Values estimated by a neural network (not first-principles results)

ML-r²SCAN+rVV10 with HSE06 band edges run on P-3m1 PdTe2(0001) on Fm-3m ZrO2(111) (remark: this method failed a lab check) finished: electron barrier = 1.98 eV
ML-r²SCAN+rVV10 with HSE06 band edges run on NiSi (001) (Pnma)/K₃AuO (110) (Pm-3m) Schottky contact (remark: this method failed a lab check) finished: electron barrier = 0.28 eV
ML-r²SCAN+rVV10 with HSE06 band edges run on P213 CoSi(100) on R-3m NaInS2(10-14) (remark: this method failed a lab check) finished: electron barrier = 0.61 eV
ML-r²SCAN+rVV10 with HSE06 band edges run on MnPt (001) (P4/mmm)/CaB₂O₄ (101) (Pbcn) Schottky contact (remark: this method failed a lab check) finished: electron barrier = 2.57 eV
ML-r²SCAN+rVV10 with HSE06 band edges run on HfN (100) (Fm-3m)/Co₃O₄ (100) (Fd-3m) Schottky contact (remark: this method failed a lab check) finished: electron barrier = 1.47 eV
ML-r²SCAN+rVV10 with HSE06 band edges run on NdSe (100) (Fm-3m)/SiGe (110) (F-43m) Schottky contact (remark: this method failed a lab check; 4f levels left out) finished: electron barrier = 1.06 eV
ML-r²SCAN+rVV10 with HSE06 band edges run on P63/mmc Cr2AlC(0001) on P-3m1 HfS2(0001) (remark: this method failed a lab check) finished: electron barrier = 0.25 eV
ML-r²SCAN+rVV10 with HSE06 band edges run on Fm-3m LaMg3(111) on P63mc AlN(10-10) (remark: this method failed a lab check) finished: electron barrier = 2.41 eV
ML-r²SCAN+rVV10 with HSE06 band edges run on Fm-3m Al(111) on Fm-3m CeO2(111) (remark: this method failed a lab check) finished: electron barrier = 0.79 eV
ML-r²SCAN+rVV10 with HSE06 band edges run on P63/mmc Ta2AlC(0001) on Fm-3m Cs2GeF6(111) (remark: this method failed a lab check) finished: electron barrier = 1.76 eV
ML-r²SCAN+rVV10 with HSE06 band edges run on Fm-3m Au(111) on P42/nmc Zn3P2(001) (remark: this method failed a lab check) finished: electron barrier = 0.95 eV
ML-r²SCAN+rVV10 with HSE06 band edges run on IrGe₄ (0001) (P3₁21)/HfO₂ (010) (Pbca) Schottky contact (remark: this method failed a lab check) finished: electron barrier = 1.59 eV
ML-r²SCAN+rVV10 with HSE06 band edges run on TaIr₃ (110) (Pm-3m)/ZnSiO₃ (100) (C2/c) Schottky contact (remark: this method failed a lab check) finished: electron barrier = 1.63 eV
ML-r²SCAN+rVV10 with HSE06 band edges run on Fm-3m ZrN(100) on Cm B4C(010) (remark: this method failed a lab check) finished: electron barrier = 2.40 eV
ML-r²SCAN+rVV10 with HSE06 band edges run on P-6m2 NbN(10-10) on P-4m2 Ga2AsP(001) [zincblende (100)] (remark: this method failed a lab check) finished: electron barrier = 1.50 eV
ML-r²SCAN+rVV10 with HSE06 band edges run on NbSe₂ (0001) (P6₃/mmc)/C (110) (Fd-3m) Schottky contact, lattice match 2 (remark: this method failed a lab check) finished: electron barrier = 3.52 eV
ML-r²SCAN+rVV10 with HSE06 band edges run on R-3m Ti8C5(01-12) on P63/mmc Zr2N2S(0001) (remark: this method failed a lab check) finished: electron barrier = -0.19 eV
ML-r²SCAN+rVV10 with HSE06 band edges run on Fm-3m Ir(100) on Ima2 Sr2In2O5(100) (remark: this method failed a lab check) finished: electron barrier = 1.34 eV
ML-r²SCAN+rVV10 with HSE06 band edges run on C2/m NbAs2(10-1) on R-3m Bi2Te2Se(0001) (remark: this method failed a lab check) finished: electron barrier = -0.37 eV
ML-r²SCAN+rVV10 with HSE06 band edges run on Ti₅Te₄ (110) (I4/m)/BeS (110) (F-43m) Schottky contact, lattice match 3 (remark: this method failed a lab check) finished: electron barrier = 0.83 eV
ML-r²SCAN+rVV10 with HSE06 band edges run on CoGe₂ (201) (Cmce)/Bi₄Ge₃O₁₂ (110) (I-43d) Schottky contact (remark: this method failed a lab check) finished: electron barrier = 2.01 eV
ML-r²SCAN+rVV10 with HSE06 band edges run on NbGa₃ (001) (I4/mmm)/ZnO (11-20) (P6₃mc) Schottky contact (remark: this method failed a lab check) finished: electron barrier = -0.07 eV
ML-r²SCAN+rVV10 with HSE06 band edges run on TaAs₂ (100) (C2/m)/KNdS₂ (10-14) (R-3m) Schottky contact (remark: this method failed a lab check; 4f levels left out) finished: electron barrier = 1.08 eV
ML-r²SCAN+rVV10 with HSE06 band edges run on BaAg₂ (011) (Imma)/LiH (100) (Fm-3m) Schottky contact, lattice match 2 (remark: this method failed a lab check) finished: electron barrier = 1.09 eV
ML-r²SCAN+rVV10 with HSE06 band edges run on P6/mmm MgB2(10-11) on F-43m CdSe(100) (remark: this method failed a lab check) finished: electron barrier = -0.10 eV
ML-r²SCAN+rVV10 with HSE06 band edges run on LaPd₃ (100) (Pm-3m)/SiGe (110) (F-43m) Schottky contact (remark: this method failed a lab check) finished: electron barrier = 0.89 eV
ML-r²SCAN+rVV10 with HSE06 band edges run on Ti₅Al₂C₃ (0001) (R-3m)/ThZrO₄ (001) (P2₁) [ferroelectric hafnia (100)] Schottky contact, lattice match 2 (remark: this method failed a lab check) finished: electron barrier = 1.02 eV
ML-r²SCAN+rVV10 with HSE06 band edges run on Ni₃S₂ (10-11) (R32)/La₂O₃ (0001) (P-3m1) Schottky contact (remark: this method failed a lab check) finished: electron barrier = 2.67 eV
ML-r²SCAN+rVV10 with HSE06 band edges run on Pb (110) (Fm-3m)/BaMg₂Sb₂ (0001) (P-3m1) Schottky contact (remark: this method failed a lab check) finished: electron barrier = 0.62 eV
ML-r²SCAN+rVV10 with HSE06 band edges run on Pnma NiGe(101) on I41/amd HfSiO4(100) (remark: this method failed a lab check) finished: electron barrier = 2.78 eV
ML-r²SCAN+rVV10 with HSE06 band edges run on Cmcm FeAl6(111) on P-3m1 Ag2BaS2(0001) (remark: this method failed a lab check) finished: electron barrier = 0.27 eV
ML-r²SCAN+rVV10 with HSE06 band edges run on Al (100) (Fm-3m)/InGaP₂ (100) (P-4m2) [zincblende (110)] Schottky contact (remark: this method failed a lab check) finished: electron barrier = 0.77 eV